According to ML-HSE, Ga on Se's site in Ga6Se7 (P3m1) (remark: further charges may be stable) has a (0/−) charge transition level above the VBM of 0.83 eV.
According to ML-r²SCAN with hybrid band edges, amorphous Sc0.8Ga0.2S1.5 on InAlAs2 (remark: a learned potential made the glass; this method failed a lab check) has an E_c(Sc₀.₈Ga₀.₂S₁.₅) - E_c(InAlAs₂) of 1.06 eV.
At the ML-r²SCAN level, c-BN(001) covered by Ru₂B₃ shows a specific interfacial energy of 3.93 J/m^2.
According to ML-r²SCAN+U, MnCrF5 (C2/c) (at 300 K) has a lattice thermal conductivity without isotope scattering of 2.12 W m-1 K-1.
According to ML-r²SCAN with HSE06 band edges, O vacancy in Sr2CuGaO3Se (P4/nmm) (in the growth that favours it most) (remark: further charges may be stable) has a formation energy with the Fermi level at midgap of 2.68 eV.
According to an ML model of a dielectric-dependent hybrid + spin-orbit coupling, KTa₀.₅Sb₀.₅O₃/PbHf₀.₅Ti₀.₅O₃ on NaNbO₃(001) (remark: this method failed a lab check) has an E_c(PbHf₀.₅Ti₀.₅O₃) - E_c(KTa₀.₅Sb₀.₅O₃) of -0.80 eV.
According to ML-r²SCAN+rVV10 with HSE06 band edges, P4/nmm SrHCl(001) on Pnma SrTa2O6(101) has an E_v(SrHCl) - E_v(SrTa₂O₆) of 0.41 eV.
According to an ML model of a dielectric-dependent hybrid + spin-orbit coupling, KTaO₃/LaScO₃ on SrSn₀.₇₅Ti₀.₂₅O₃(001) (remark: this method failed a lab check) has an E_v(KTaO₃) - E_v(LaScO₃) of -0.04 eV.
According to ML-r²SCAN+rVV10, the (112̄0) rhombohedral Ag₂Pb(SeO₄)₂ surface (R3̄m) (from the bulk band edges) has an ionization energy of 7.00 eV.
At the ML-r²SCAN+rVV10 level, monoclinic rubidium silver neptunium selenide (Rb₂Ag₂NpSe₄) (C2/m) shows an effective mass of a hole (m*_h) of 1.16 m_0.
According to ML-HSE, a germanium-for-arsenic substitution (GeAs) in cubic PtAs₂ (platinum diarsenide) (Pa3̄) (remark: further charges may be stable) has a (+/0) charge transition level above the VBM of 0.01 eV.
At the ML-r²SCAN+rVV10 with HSE06 band edges level, Pnma CaTiO3(010) on Pmc21 AlInN2(010) [wurtzite (10-10)] shows an E_v(CaTiO₃) - E_v(AlInN₂) of -1.17 eV.
At the ML-r²SCAN level, Nb3Ni on amorphous Al2O3 (remark: a learned potential made the glass; this method failed a lab check) shows an effective workfunction Φ_eff of 3.93 eV.
According to ML-r²SCAN+rVV10, KAgO(110) [I4/mmm]/MgAl₂C₂(0001) [P3̄m1] (remark: this method failed a lab check) has a work of interfacial separation of 0.73 J/m^2.
According to ML-r²SCAN, the (111) cubic intermetallic Ir₂CuAl surface (Fm3̄m) has a work function Φ of 4.86 eV.
According to ML-r²SCAN, orthorhombic manganese gallium silicide (MnGaSi) (Fdd2) has an α_V/3 at room temperature of 13.6 10⁻⁶/K.